# Machine-learning estimates for materials that may not exist (not first-principles results)

ML-r2SCAN with HSE06 band edges gives a Nb3In contact on GaN(10-10) (remark: this method failed a lab check) an electron barrier of 0.89 eV. ML-r2SCAN+rVV10 gives bilayer selenium (remark: this method failed a lab check) a work of separation of 0.298 J/m². ML-r2SCAN with hybrid band edges gives Ba0.6Ta0.4O1.6 on 3C-SiC (remark: a learned potential made the glass; this method failed a lab check) an electron barrier of 2.53 eV. ML-r2SCAN+rVV10 gives C20H18O [Fmmm] an energy of formation of -0.04 eV/atom. an ML model of the study of adsorption in HSE06+D4 (starting from r2SCAN's structures) predicts that a (1 0 0)-oriented surface of Rh3ScZn4 [I4/mmm] has an adsorption energy of O by HSE06+D4 of -1.14 eV. ML-r2SCAN+rVV10 gives the (132) surface of CsDyCdSe3 [Cmcm] a surface energy of 0.48 J/m2. ML-r2SCAN+rVV10 with HSE06 band edges gives the Pnma Ca2SiO4(010)/Pnma LaGaO3(110) interface a valence offset (film less substrate) of -0.03 eV. ML-r2SCAN+rVV10 gives La4SiAs2Te [P312] an energy of formation of -1.59 eV/atom. ML-HSE06 gives a (0 0 1)-oriented surface of vanadium oxyphosphate [P4/n] (from the bulk band edges) an ionization energy of 9.23 eV. ML-r2SCAN+rVV10 gives a single strontium impurity atom in elemental bismuth [R-3m] a heat of solution from its element of -1.23 eV. ML-HSE06 predicts that P at the S position in KAg2NbS4 [Ama2] (remark: further charges may be stable) has a transition level above valence band (+1/0) of 0.28 eV. ML-r2SCAN gives praseodymium sesquioxide [P-3m1] an energy of formation of -3.60 eV/atom. ML-r2SCAN predicts that SrPt(AsO4)2 [P-3] has an estimated band gap of 2.72 eV. ML-r2SCAN predicts that a (0 1 1)-oriented surface of SrRh2Ga5 [Immm] has a surface energy of 1.03 J/m2. ML-r2SCAN with HSE06 band edges gives Co at the Zn position in ZnPtF6 [R-3] (in the growth that favours it most) (remark: further charges may be stable) a formation energy with Fermi level in mid gap of -0.15 eV. an ML model of a dielectric-dependent hybrid with spin–orbit coupling predicts that the LaxY1−xScO3 (x = 0.5)/LaAlxSc1−xO3 (x = 0.25) interface (substrate: LaGa0.5Y0.5O3(001)) (remark: this method failed a lab check) has a hole barrier from the first layer into the second of -0.05 eV. ML-HSE06 on a learned potential's paths gives Y diffusion via vacancies in La3YGa4O12 [R3] (ion charge: 3, path: the easiest) a migration barrier of 3.60 eV. ML-r2SCAN+rVV10 with HSE06 band edges gives Y2SiO5(001) with a RuAl(110) overlayer an electron barrier of 3.19 eV. ML-r2SCAN+rVV10 gives non-crystalline Te0.75Se0.13Sb0.12 (remark: a learned potential made the glass) a density of 5.70 g/cm³. ML-r2SCAN with HSE06 band edges predicts that La at the Ba position in hexagonal perovskite Ba5Ta4O15 (in the growth that favours it most) (remark: further charges may be stable) has a formation energy with Fermi level in mid gap of -1.64 eV. ML-r2SCAN+rVV10 gives 1L WSe2/TaS2 a unrelaxed work of separation of 0.35 J/m². ML-HSE06 predicts that BaCa3Ga4Sb4O20 [Cm] has an energy of formation of -2.06 eV/atom. ML-RPBE predicts that a (10-10)-oriented surface of Y5AlIn3 [P63/mcm] has an adsorption energy of OH by RPBE of -2.36 eV. ML-r2SCAN+rVV10 predicts that Fm-3m MgO(100) on Fm-3m Cu(111), fit 3 (remark: this method failed a lab check) has a work of separation of 0.94 J/m². ML-r2SCAN gives TaFeMnGe6 [I4mm] a shear modulus of 85 GPa. ML-r2SCAN+rVV10 with HSE06 band edges gives Pm-3m BaZrO3(110) on P63/mmc WSe2(0001) a valence offset (film less substrate) of -1.99 eV. ML-r2SCAN gives AuSn2P [R3m] an energy of formation of -0.01 eV/atom. an ML model of the study of adsorption in HSE06 (starting from r2SCAN's structures) gives a (1 0 3)-oriented surface of SrNi2Si2 [I4/mmm] an adsorption energy of H2O by HSE06 of -0.68 eV. ML-r2SCAN gives Sr3SbN [Pm-3m] a hole mass of 0.37 m_e. ML-r2SCAN+rVV10 predicts that V-terminated V3Si(001) with an AgMg(110) overlayer (remark: this method failed a lab check) has a work of separation of 2.55 J/m². ML-r2SCAN+U predicts that Ba2Ca4Sn3W3O18 [Fm-3m] (at 300 K) has an isotopically pure lattice thermal conductivity of 1.61 W/(m K). ML-r2SCAN+rVV10 predicts that C16H15N3O6 [P1] (remark: without LO-TO splitting) has a top optical phonon of 3290 cm-1.